Approximate values from a learned model for materials that may not exist (not first-principles results)

Calculations on the Mn_Ge defect in trigonal germanium(IV) sulfide in P-3m1 with an ML model of the study of a defect (r2SCAN+rVV10, against HSE06's band edges) (remark: further charges may be stable) yield an energy of formation of the defect with the Fermi energy at the gap centre, in the growth limit that favours it of -0.04 eV.

With ML-r2SCAN with HSE06 band edges, we obtain for Sb on Ge's site in K4GeO4 in P-1 (in the growth that favours it most) (remark: further charges may be stable) a formation energy for E_F in the middle of the band gap of 0.12 eV.

With ML-r2SCAN with HSE06 band edges, we obtain for a vanadium-for-terbium substitution in tetragonal Bi2 Br1 O4 Tb1 in P4/mmm (in the growth regime where the defect forms most readily) (remark: further charges may be stable) a formation energy for E_F in the middle of the band gap of 1.24 eV.

Calculations on the N_S defect in monoclinic Cu1 Nd1 S2 in P21/c (in the growth regime where the defect forms most readily) with ML-r2SCAN with HSE06 band edges (remark: further charges may be stable) yield a formation energy for E_F in the middle of the band gap of 2.64 eV.

Calculations on interstitial K in KNaSi2O5 in P21/c (in the growth that favours it most) with ML-r2SCAN with HSE06 band edges (remark: further charges may be stable) yield a formation energy for E_F in the middle of the band gap of 0.29 eV.

With ML-r2SCAN with HSE06 band edges, we obtain for the N_S defect in tetragonal Al1 B1 Cu2 S4 in I-4 (in the growth regime where the defect forms most readily) (remark: further charges may be stable) a formation energy for E_F in the middle of the band gap of 2.16 eV.

With ML-r2SCAN+rVV10 with HSE06 band edges, we obtain for the C_Se defect in monoclinic As1 F1 Se1 in P21/m (in the growth regime where the defect forms most readily) (remark: further charges may be stable) a formation energy for E_F in the middle of the band gap of 3.63 eV.

With an ML model of the study of a defect (r2SCAN, against HSE06's band edges, with one trapped carrier's self-interaction removed), we obtain for the Mg_Al defect in orthorhombic potassium aluminate in Pbca (remark: further charges may be stable) an energy of formation of the defect with the Fermi energy at the gap centre, in the growth limit that favours it of 0.21 eV.

With ML-r2SCAN+rVV10 with HSE06 band edges, we obtain for the F_S defect in triclinic Ag2 Ba1 S3 Se1 Sn1 in P1 (in the growth regime where the defect forms most readily) (remark: further charges may be stable) a formation energy for E_F in the middle of the band gap of 1.55 eV.

With ML-r2SCAN with HSE06 band edges, we obtain for the H_i defect in orthorhombic Al1 N3 Sc2 in Imm2 (in the growth regime where the defect forms most readily) (remark: further charges may be stable) a formation energy for E_F in the middle of the band gap of 0.35 eV.

Calculations on the Ag_i defect in monoclinic B2 S4 Sr1 in P21/c (in the growth regime where the defect forms most readily) with ML-r2SCAN with HSE06 band edges (remark: further charges may be stable) yield a formation energy for E_F in the middle of the band gap of 1.90 eV.

Calculations on Mg on La's site in La2Zr2O7 in Fd-3m (in the growth that favours it most) with ML-r2SCAN with HSE06 band edges (remark: further charges may be stable) yield a formation energy for E_F in the middle of the band gap of 0.33 eV.